Surrogate-model predictions

Task: estimate the ML-predicted r²SCAN+rVV10 result for P6/mmm ScB2(10-11) on P63/mmc Nd(0001).
Answer: work of separation 2.47 J/m²

Q: What does ML-predicted r²SCAN+rVV10 give for Fm-3m PtIn2(111) on P63/mmc Hf2S(10-10)?
A: The work of separation is 1.73 J/m².

Q: What does ML-predicted r²SCAN+rVV10 give for Hf(10-11) on a monoclinic Ga2O3(100) substrate (remark: this method failed a lab check: work of separation)?
A: The work of separation is 3.26 J/m².

Q: What does ML-predicted r²SCAN+rVV10 give for Fm-3m ZrO2(110) on R-3 MnTiO3(01-12)?
A: The work of separation is 2.11 J/m².

Q: What does ML-predicted r²SCAN+rVV10 give for Zr3Al3C5(0001) on a Ba3Nb2O8(01-12) substrate (remark: this method failed a lab check: work of separation)?
A: The work of separation is 1.11 J/m².

Task: estimate the ML-predicted r²SCAN+rVV10 result for Sr3GeO(010) on an YN(100) substrate.
Answer: work of separation 0.92 J/m²

Task: estimate the ML-predicted r²SCAN+rVV10 result for TiTe2(0001) on an In2Ge2O7(110) substrate (remark: this method failed a lab check: work of separation).
Answer: work of separation 0.32 J/m²

Task: estimate the ML-predicted r²SCAN+rVV10 result for LaMg3(111) on a trigonal La2O3(0001) substrate (remark: this method failed a lab check: work of separation).
Answer: work of separation 0.95 J/m²

Task: estimate the ML-predicted r²SCAN+rVV10 result for MoP(10-11) on a W2C(101) substrate.
Answer: work of separation 4.19 J/m²

Q: What does ML-predicted r²SCAN+rVV10 give for ZrSiS(001) on a CsCuO(110) substrate (remark: this method failed a lab check: work of separation)?
A: The work of separation is 0.35 J/m².

Task: estimate the ML-predicted r²SCAN+rVV10 result for Pm-3m Cu3Au(111) on P6/mmm ThIr5(0001).
Answer: work of separation 4.14 J/m²

Q: What does ML-predicted r²SCAN+rVV10 give for Pbam Bi2Al4O9(001) on P-43m Cu3NbSe4(100)?
A: The work of separation is 0.63 J/m².

Task: estimate the ML-predicted r²SCAN+rVV10 result for Ta5B6(010) on a Pt3Ge2(100) substrate.
Answer: work of separation 4.41 J/m²

Task: estimate the ML-predicted r²SCAN+rVV10 result for Fm-3m Ir(110) on I4/mmm La2O2Te(102) (remark: this method failed a lab check: work of separation).
Answer: work of separation 1.62 J/m²

Q: What does ML-predicted r²SCAN+rVV10 give for BaAg2(112) on a Nb3B2(110) substrate?
A: The work of separation is 2.37 J/m².

Task: estimate the ML-predicted r²SCAN+rVV10 result for I4/mmm TaNi2(110) on Pm-3m TmMg(100).
Answer: work of separation 3.52 J/m²